monoclinic WHfO$_{4}$ [#12] / ML-HSE06 hybrid DFT / electronic contribution to the dielectric constant: 5.5
trigonal Ru$_{3}$PdOs$_{8}$Ir$_{3}$Cu [#156] / ML-r2SCAN meta-GGA / incompressibility: 349 GPa